Neural-network predictions for known or invented materials (not first-principles results)

YBiCr2Te6 in R3 was studied in ML-r2SCAN+U, where its effective mass of electrons equals 1.11 m_e.

Within ML-r2SCAN+rVV10, C<sub>26</sub>H<sub>42</sub>Cl<sub>4</sub>N<sub>4</sub>O in P1 is found to have an effective mass of electrons of 10.6 m_e.